Estimates, from a fitted model

For each compound: ML-estimated band-gap energy [eV]; ML-estimated heat of formation [eV/atom]
LaPb6Cl0.75F0.25O7 | 2.71, -1.67
Ge2Pd3S8 | 2.06, -0.41
ZnGeSb2 (space group I-42d) | 0.53, -0.08
Na2.9K0.1Sb | 1.13, -0.52
InSiAgSe4 | 2.17, -0.53
Sr8.007Ge2.043Bi7.949Te0.24Se23.76 | 0.69, -1.05
Tl3AgS2 | 1.12, -0.30
Al0.92In0.08N | 5.14, -1.50
AgSb(PS3)2 | 1.99, -0.29
Ga2GeBiSe6 | 1.55, -0.52
SPI | 2.31, -0.18
Ba3Hg2Se16SiY6 | 2.02, -1.76
K2Mo2Te2O11 | 3.50, -1.79
CdAg2AsS4 | 2.14, -0.30
Eu0.1La0.9ZnPO | 1.39, -2.06
Tl3Pd0.03Co0.97I5 | 2.19, -0.53